# A fitted model's guesses for materials that may not exist (not calculations)

We ran ML-HSE06+SOC on an In0.75Al0.25As0.875Sb0.125/GaSb heterostructure, (001) orientation, at the in-plane lattice constant of In0.25Al0.75Sb (remark: this method failed a lab check) and found that its conduction-band offset (GaSb minus In0.75Al0.25As0.875Sb0.125) is 0.48 eV.

When a ZnS0.25Se0.625Te0.125/AlGaAs (43.75% Al) heterostructure, (001) orientation, at the in-plane lattice constant of In0.5Ga0.5P is calculated with ML-HSE06+SOC (remark: this method failed a lab check), the conduction-band offset (Al0.4375Ga0.5625As minus ZnS0.25Se0.625Te0.125) is 0.31 eV.

We ran ML-HSE06+SOC on a MgZnO (37.5% Mg)/GaN heterostructure, (0001) orientation, at the in-plane lattice constant of In0.3125Al0.6875N (remark: this method failed a lab check) and found that its conduction-band offset (GaN minus Mg0.375Zn0.625O) is -0.24 eV.

When an AlGaAs (43.75% Al)/SiGe (37.5% Ge) heterostructure, (110) orientation, at the in-plane lattice constant of Si is calculated with ML-HSE06+SOC (remark: this method failed a lab check), the conduction-band offset (Si0.625Ge0.375 minus Al0.4375Ga0.5625As) is -0.15 eV.

When an AlAsSb (37.5% Sb)/InAsP (93.75% P) heterostructure, (001) orientation, at the in-plane lattice constant of GaSb is calculated with ML-HSE06+SOC (remark: this method failed a lab check), the conduction-band offset (InAs0.0625P0.9375 minus AlAs0.625Sb0.375) is -0.55 eV.

When an InGaAs (75% In)/Zn0.125Mg0.875S0.0625Se0.9375 heterostructure, (001) orientation, at the in-plane lattice constant of InP is calculated with ML-HSE06+SOC (remark: this method failed a lab check), the conduction-band offset (Zn0.125Mg0.875S0.0625Se0.9375 minus In0.75Ga0.25As) is 1.10 eV.

We ran ML-HSE06+SOC on In0.75Ga0.25As0.4375P0.5625/In0.5625Al0.4375As0.6875Sb0.3125 on GaP0.3125Sb0.6875(001) (remark: this method failed a lab check) and found that its conduction-band offset (In0.5625Al0.4375As0.6875Sb0.3125 minus In0.75Ga0.25As0.4375P0.5625) is 0.39 eV.

We ran ML-HSE06+SOC on GaAs0.375Sb0.625/GaSb on InP(110) (remark: this method failed a lab check) and found that its conduction-band offset (GaSb minus GaAs0.375Sb0.625) is 0.17 eV.

When a ZnCdTe (62.5% Zn)/MgSeTe (18.75% Te) heterostructure, (001) orientation, at the in-plane lattice constant of In0.625Al0.375As is calculated with ML-HSE06+SOC (remark: this method failed a lab check), the conduction-band offset (MgSe0.8125Te0.1875 minus Zn0.625Cd0.375Te) is -0.06 eV.

We ran ML-HSE06+SOC on a Ge/SiGe (59.375% Ge) heterostructure, (001) orientation, at the in-plane lattice constant of GaAs (remark: this method failed a lab check) and found that its conduction-band offset (Si0.40625Ge0.59375 minus Ge) is -0.18 eV.

We ran ML-HSE06+SOC on an In0.75Al0.25As0.5625P0.4375/MgS heterostructure, (001) orientation, at the in-plane lattice constant of InP (remark: this method failed a lab check) and found that its conduction-band offset (MgS minus In0.75Al0.25As0.5625P0.4375) is 0.79 eV.

We ran ML-HSE06+SOC on an InAlAs (68.75% In)/In0.8125Al0.0625Ga0.125As0.5P0.5 heterostructure, (001) orientation, at the in-plane lattice constant of InP (remark: this method failed a lab check) and found that its conduction-band offset (In0.8125Al0.0625Ga0.125As0.5P0.5 minus In0.6875Al0.3125As) is -0.10 eV.

When an InAlAs (31.25% In)/InAlAs (18.75% In) heterostructure, (001) orientation, at the in-plane lattice constant of InP is calculated with ML-HSE06+SOC (remark: this method failed a lab check), the conduction-band offset (In0.1875Al0.8125As minus In0.3125Al0.6875As) is -0.02 eV.

When Al0.9375Ga0.0625Sb/AlAs0.5625Sb0.4375 on Al0.875Ga0.125Sb(110) is calculated with ML-HSE06+SOC (remark: this method failed a lab check), the conduction-band offset (AlAs0.5625Sb0.4375 minus Al0.9375Ga0.0625Sb) is -0.46 eV.

We ran ML-HSE06+SOC on an InAsP (87.5% P)/In0.75Al0.25As0.5P0.5 heterostructure, (001) orientation, at the in-plane lattice constant of GaAs0.8125P0.1875 (remark: this method failed a lab check) and found that its conduction-band offset (In0.75Al0.25As0.5P0.5 minus InAs0.125P0.875) is 0.20 eV.

We ran ML-HSE06+SOC on an In0.25Al0.125Ga0.625As/AlGaAs (56.25% Al) heterostructure, (001) orientation, at the in-plane lattice constant of InP (remark: this method failed a lab check) and found that its conduction-band offset (Al0.5625Ga0.4375As minus In0.25Al0.125Ga0.625As) is 0.53 eV.